# Output of a DFT surrogate for materials that may not exist

According to ML-r2SCAN+rVV10, the neutral V(Se) defect in Mn7Se8 (space group No. 12) (Se-rich) has a defect formation energy of 1.93 eV.
At the ML-r2SCAN+rVV10 level, the neutral V(Te) defect in Ni6InTe2 (space group No. 107) (Te-rich) shows a defect formation energy of 2.83 eV.
At the ML-DFT (r2SCAN) level, the neutral V(Y) defect in YTa3N6 (space group No. 206) (Y-rich) shows a defect formation energy of 8.26 eV.
According to ML-DFT (r2SCAN), a neutral O vacancy in MnOsO4 (space group I41md) (O-rich) has a defect formation energy of 3.89 eV.
At the ML-DFT (r2SCAN) level, the neutral V(Se) defect in Cs2LiPSe4 (space group No. 70) (Se-rich) shows a defect formation energy of 1.40 eV.
At the ML-DFT (r2SCAN) level, the neutral V(Ge) defect in Eu3Ti8Mn4Ge16 (space group No. 8) (Ge-rich) shows a defect formation energy of 0.79 eV.
At the ML-DFT (r2SCAN) level, a neutral Th vacancy in Th2PuO6 (space group P-3m1) (Th-rich) shows a defect formation energy of 13.71 eV.
According to ML-DFT (r2SCAN), the neutral V(Ca) defect in Ca3Pt2 (space group No. 156) (Ca-rich) has a defect formation energy of 2.03 eV.